Compound  Space group  Method  Bulk modulus B [GPa]
orthorhombic Au5Ga3  Cmmm, No. 65  ML-DFT-r2SCAN  113
rhombohedral Cu4Hf7S16  R3m, No. 160  ML-DFT-r2SCAN  75
triclinic YRhB2O6  P-1, No. 2  ML-DFT-r2SCAN  177
orthorhombic BaZnFe18Ag2O30  Pna21, No. 33  ML-DFT-r2SCAN  137
orthorhombic SrCaHgAs2  Immm, No. 71  ML-r2SCAN+rVV10  49.8
orthorhombic Pd3Ta2Se8  Pbam, No. 55  ML-DFT-r2SCAN  26.7
Ca2MgNbGe2  P-4m2  ML-DFT-r2SCAN  59
rhombohedral Na8O3Mo5  R-3m, No. 166  ML-DFT-r2SCAN  42.9